Estimated by a model fitted to DFT

When the vacancy–lithium complex (Vac_{Hf}–Li_{Zr}) in hafnium zirconate [Pc] (an ordered alloy) is calculated with ML-predicted DFT-HSE06, the binding energy for EF = Ev + Eg/2 (isolated defects minus complex) is -1.28 eV.
We ran estimated DFT-r2SCAN on iodine hopping between interstitial positions in zircon-type ZrSiO4 (charge state -1) and found that its migration barrier is 0.24 eV.
When the silver–silver complex (Ag_{Ge}–Ag_{Ge}) in germanium-I is calculated with ML-estimated DFT-HSE06 (remark: shallow levels aren't counted), the trap level Et − Ev (-2/-1) is 0.46 eV.
We ran ML-predicted DFT-HSE06 on the fluorine–arsenic complex (F_{O}–As_{O}) in α-quartz silicon dioxide [P3_221] and found that its binding energy for neutral pair from neutral constituents (isolated defects minus complex) is 4.18 eV.